Surrogate-model predictions

crystal & method & remark & work of separation [J/m2] \\
\hline
I-42d ZnSnAs2(110) on Pnma Sb2Se3(100) & estimated r2SCAN+rVV10 & - & 0.4 \\
AuSn(0001) [P63/mmc] grown on niobium ditelluride (10-1) [C2/m] & estimated r2SCAN+rVV10 & - & 0.7 \\
gold(111) [Fm-3m] grown on praseodymium oxysulfide (0001) [P-3m1] & estimated r2SCAN+rVV10 & this method failed a lab check: work of separation & 0.9 \\
PtIn2(110) [Fm-3m] grown on zirconia(110) [Pca21] & estimated r2SCAN+rVV10 & this method failed a lab check: work of separation & 0.9 \\
magnesium bromide (0001) [P-3m1] grown on Cu2HgSiSe4(010) [Pmn21] & estimated r2SCAN+rVV10 & - & 0.2 \\
P63/mmc Sc2O2S(0001) on R-3m NaRhO2(0001) & estimated r2SCAN+rVV10 & - & 0.7 \\
tantalum carbide (100) [Fm-3m] grown on Ba2PdF6(100) [Cmce] & estimated r2SCAN+rVV10 & this method failed a lab check: work of separation & 1.4 \\
Pm-3m Ni3Ge(111) on Pm-3m YB6(111) & estimated r2SCAN+rVV10 & - & 2.7 \\
strontium(111)/diniobium carbide (01−12) (anti-CdI2 structure) interface & estimated r2SCAN+rVV10 & this method has passed no lab check, and failed one on pairs that react & 1.8 \\
nickel(001)/palladium silicide (11−21) (Fe2P structure) interface & estimated r2SCAN+rVV10 & this method has passed no lab check, and failed one on pairs that react & 4 \\
zinc selenide (111)B [F-43m] grown on tungsten disulfide (0001) [P63/mmc] & estimated r2SCAN+rVV10 & - & 0.3 \\
YbIn(100) [Pm-3m] grown on neodymium oxychloride (001) [P4/nmm] & estimated r2SCAN+rVV10 & this method failed a lab check: work of separation & 0.7 \\